Surrogate-model predictions

Y (0001)/rock salt-structured VN (110) interface by estimated r2SCAN+rVV10 (remark: this method has passed no lab check, and failed one on pairs that react) -> interfacial cleavage energy 3.84 J/m2
cubic ScB₁₂ (110) on monoclinic HfZrO₄ (001) [ferroelectric hafnia (100)] by estimated r2SCAN+rVV10 (remark: this method failed a lab check: work of separation) -> work of separation (WoS) 2.51 J/m2